- monolayer TiS3 on Pd(111): ML-r²SCAN+rVV10 with HSE06 band edges (remark: this method failed a lab check) n-SBH 0.33 eV